# Learned estimates of DFT results for materials that may not exist

formula  symmetry  case  theory  remark  result
ZrSe3(001)/cubic ZrO2(111)  -  -  ML-r²SCAN+rVV10 with HSE06 band edges  -  valence band lineup (film measured from the substrate) 1.65 eV
Fm-3m TiN(100) on R-3m CaGa2As2(11-20)  -  -  ML-r²SCAN+rVV10 with HSE06 band edges  this method failed a lab check  n-type Schottky barrier 0.85 eV
SnNi5Si  I4/mmm  (114) surface  ML-DFT-r2SCAN  -  surface energy per unit area 1.75 J/m2
amorphous Se62Hf31N7 oxide  -  -  ML-r²SCAN+rVV10  a learned potential made the glass  volumetric mass density 5.32 g/cc
Lu2MoO6  No. 13  -  ML-r²SCAN+U  -  estimated E_gap 2.72 eV
melt-quenched amorphous La-Mg-Sr-O-N (cation ratio La:Mg:Sr = 80:13:7, N/(N+O) = 0.06)  -  -  ML-DFT-r2SCAN  a learned potential made the glass  total dielectric constant (electronic + ionic) 25.1
PaUTi  P63/mmc  -  ML-DFT-r2SCAN  -  formation energy per atom -0.02 eV/atom
Sr2(HF2)(AsF6)F2  No. 2  (10-1) surface, from the bulk band edges  ML-DFT-HSE06  -  ionization energy 10.50 eV
CsRb5Br6  No. 12  -  ML-r²SCAN and r²SCAN+rVV10  -  static relative permittivity 5.02
C2H3BrF4LiN  No. 14  -  ML-r²SCAN+rVV10  -  bulk modulus K 12.2 GPa
Ge3SiO8  No. 121  missing oxygen atom, in the growth environment that most promotes this defect  ML-r²SCAN with HSE06 band edges  further charges may be stable  ΔHf (EF = E_VBM + Eg/2) 0.86 eV
Y3BiTe6  I4122  (110) surface, from the bulk band edges  ML-r²SCAN+rVV10  -  ionization energy 5.42 eV
Be2GeTe4  No. 112  (210) surface  ML-r²SCAN+rVV10  -  surface energy per unit area 0.54 J/m2
MgRu16Zn2Si  C2/m  Mg and Zn on each other's sites, charge: 0  ML-DFT-r2SCAN  -  close anti-site pair energy -0.15 eV
Sc11Al2V3FeOs6  Cmcm  -  ML-DFT-r2SCAN  -  bulk modulus K 128 GPa
Pb(001) on an orthorhombic perovskite-structured LaScO3(010) substrate  -  -  ML-r²SCAN+rVV10 with HSE06 band edges  -  n-type Schottky barrier 2.67 eV
C16H13BrO2Te  P-1  -  ML-r²SCAN+rVV10  -  mh* 6.4 m_0
Gd3AlO6  No. 36  -  ML-DFT-HSE06  -  electronic dielectric constant 3.67
C6H8N10S2Zn  No. 2  -  ML-r²SCAN+rVV10  -  mh* 9.6 m_0
Bi2Sn4Se7  P21212  -  ML-r²SCAN+rVV10  -  formation energy per atom -0.41 eV/atom
In0.1875Al0.625Ga0.1875As/GaAs heterojunction, pseudomorphic on Al0.5Ga0.5P(001)  -  -  ML-HSE06 + SOC  this method failed a lab check  valence band lineup (first layer measured from the second layer) -0.29 eV
Ge2As2In5  No. 8  -  ML-r²SCAN+rVV10  -  estimated E_gap 0.00 eV
InAs1−xPx (x = 0.5625)/InxGa1−xSb (x = 0.3125) heterojunction, pseudomorphic on In0.875Ga0.125Sb(001)  -  -  ML-HSE06 + SOC  this method failed a lab check  conduction band lineup (second layer measured from the first layer) 0.42 eV
BiOCl monolayer contacted by Cr(110)  -  -  ML-r²SCAN+rVV10  -  work per unit area to rigidly separate the interface 1.52 J/m2